# A fitted model's guesses (not calculations)

| Compound | Symmetry | Case | Functional | Remark | Defect formation energy for a midgap Fermi level, minimized over the allowed atomic chemical potentials [eV] |
|---|---|---|---|---|---|
| Co2GeO3 | Cc | Eu on Ge's site | an ML model of the study of a defect (r2SCAN, against HSE06's band edges) | further charges may be stable | 1.68 |